Surrogate-model predictions

| Formula | Symmetry | Case | Functional | Remark | Result |
|---|---|---|---|---|---|
| GaP | - | Ba-K pair (Ba_Ga–K_i) | ML-predicted hybrid DFT (HSE06) | shallow levels aren't counted | charge-state transition level (+/0) referenced to the VBM 0.22 eV |
| sapphire (Al2O3) | - | Co-Cu pair (Co_i–Cu_i) | ML-estimated hybrid DFT (HSE06) | shallow levels aren't counted | charge-state transition level (2+/+) referenced to the VBM 6.12 eV |
| monoclinic HfO2 | P21/c, no. 14 | Lu-Na pair (LuHf–NaHf) | surrogate hybrid DFT (HSE06) | shallow levels aren't counted | charge-state transition level (0/-) referenced to the VBM 0.87 eV |
| zircon-type HfSiO4 | - | Mo-O pair (MoHf–OSi) | ML-hybrid DFT (HSE06) | shallow levels aren't counted | charge-state transition level (2-/3-) referenced to the VBM 5.42 eV |
| zinc blende SiGe | - | Al-B pair (AlGe–BSi), atomically ordered alloy | ML-hybrid DFT (HSE06) | shallow levels aren't counted | charge-state transition level (0/2-) referenced to the VBM 0.17 eV |
| alpha-quartz SiO2 | - | Ga-Y pair (GaSi–YSi) | estimated hybrid DFT (HSE06) | shallow levels aren't counted | charge-state transition level (-/2-) referenced to the VBM 3.7 eV |
| MgO | - | Te-Fe pair (Te_O–Fe_i) | estimated hybrid DFT (HSE06) | shallow levels aren't counted | charge-state transition level (2+/+) referenced to the VBM 2.94 eV |
| CaF2 | Fm-3m | Cd on Ca's site next to Si on F's site | ML-predicted hybrid DFT (HSE06) | shallow levels aren't counted | charge-state transition level (-/2-) referenced to the VBM 6.49 eV |
| rutile GeO2 | P42/mnm | Ca on Ge's site next to In on Ge's site | estimated hybrid DFT (HSE06) | shallow levels aren't counted | charge-state transition level (0/-) referenced to the VBM 0.72 eV |
| ZnTe | - | Al-Cl pair (AlZn–ClTe) | ML-predicted hybrid DFT (HSE06) | shallow levels aren't counted | charge-state transition level (2+/0) referenced to the VBM 1.31 eV |
| HfZrO4 | Pc, no. 7 | B-Re pair (BZr–ReZr), atomically ordered alloy | surrogate hybrid DFT (HSE06) | shallow levels aren't counted | charge-state transition level (+/0) referenced to the VBM 3.1 eV |
| tetragonal rutile SnO2 | - | Sb-Ni pair (Sb_Sn–Ni_i) | ML-estimated hybrid DFT (HSE06) | shallow levels aren't counted | charge-state transition level (2+/+) referenced to the VBM 2.02 eV |
| monoclinic Ga2O3 | - | W-Cl pair (W_Ga–Cl_i) | surrogate hybrid DFT (HSE06) | shallow levels aren't counted | charge-state transition level (2+/+) referenced to the VBM 2.38 eV |
| GaN | - | Nb-P pair (NbGa–PGa) | surrogate hybrid DFT (HSE06) | shallow levels aren't counted | charge-state transition level (+/0) referenced to the VBM 2.86 eV |
| ZnO | - | Cd-Li pair (CdZn–LiZn) | estimated hybrid DFT (HSE06) | shallow levels aren't counted | charge-state transition level (0/-) referenced to the VBM 0.9 eV |
| 4H-SiC | - | N-Mn pair (N_Si–Mn_i) | ML-hybrid DFT (HSE06) | shallow levels aren't counted | charge-state transition level (0/-) referenced to the VBM 2.9 eV |